Surrogate-model predictions

Rh(111) on Ti-ended Ti2SnC(0001) (211 MAX structure)
functional: ML-estimated r²SCAN+rVV10
remark: this method has passed no lab check, and failed one on pairs that react
work of separation: 5.86 J/m²

Fm-3m TiC(100) on Fm-3m LaMg3(111)
functional: ML-estimated r²SCAN+rVV10
work of separation: 2.03 J/m²

P6422 TaSi2(0001) on Pm-3m ThTe(111)
functional: ML-estimated r²SCAN+rVV10
work of separation: 2.59 J/m²

YMg(100)/PtGe2(110)
functional: ML-estimated r²SCAN+rVV10
work of separation: 3.32 J/m²

Pt(100)/Cu2MgSiS4(010)
functional: ML-estimated r²SCAN+rVV10
remark: this method failed a lab check: work of separation
work of separation: 1.6 J/m²

B6P(10-11)/Si2N2O(110)
functional: ML-estimated r²SCAN+rVV10
work of separation: 2.07 J/m²

CuS2(100)/Ir(100)
functional: ML-estimated r²SCAN+rVV10
work of separation: 2.8 J/m²

monoclinic MoO2(010)/TiSi2(001) (Fddd)
functional: ML-estimated r²SCAN+rVV10
work of separation: 2.31 J/m²

Rh(100)/PdSi(111)
functional: ML-estimated r²SCAN+rVV10
work of separation: 4.89 J/m²

Im-3m Li(100) on Cmcm HfSi2(010)
functional: ML-estimated r²SCAN+rVV10
work of separation: 2.44 J/m²

InTe(111)/Sb2Te2Se(0001)
functional: ML-estimated r²SCAN+rVV10
remark: this method failed a lab check: work of separation
work of separation: 0.44 J/m²

CeO2(110) (fluorite type)–Sc(0001) interface
functional: ML-estimated r²SCAN+rVV10
remark: this method failed a lab check: a work of adhesion's change between two substrates
work of separation: 4.03 J/m²